ML-r2SCAN predicts that B4ScTi(0001) surface (P6/mmm, #191) has a specific surface energy of 3.51 J m-2. ML-r2SCAN predicts that BaLaO2(0001) surface (R-3m, #166) has a specific surface energy of 0.64 J m-2. ML-r²SCAN+rVV10 predicts that B4InLa2PoRu6(30-31) surface (P6/mmm, #191) has a specific surface energy of 1.80 J m-2. ML-r²SCAN+rVV10 predicts that KSc2Te3(01-12) surface (P-3m1, #164) has a specific surface energy of 0.43 J m-2. ML-r2SCAN gives the (011) surface of Ti6RhPd5 (Immm) a specific surface energy of 1.96 J m-2. ML-r2SCAN gives the (021) surface of copper titanate (CuTiO3) (Pnma, #62) a specific surface energy of 1.03 J m-2. ML-r2SCAN predicts that Au5CaCd(116) surface (I-4m2, #119) has a specific surface energy of 0.85 J m-2. ML-r²SCAN+rVV10 predicts that the (101) surface of Th9Zr4Tl12Ir3O14 (P4/mmm) has a specific surface energy of 1.17 J m-2. ML-r²SCAN+rVV10 gives OSr6V3(110) surface (Cmc2_1, #36) a specific surface energy of 0.50 J m-2. ML-r2SCAN gives the (0001) surface of silicon nitride (Si3N4) (R3c, #161) a specific surface energy of 2.73 J m-2. ML-r2SCAN predicts that Hf2NiO6(100) surface (P4_2/mnm, #136) has a specific surface energy of 1.28 J m-2. ML-r²SCAN+rVV10 gives the (100) surface of CdZn3Te4 (P-4m2) a specific surface energy of 0.41 J m-2.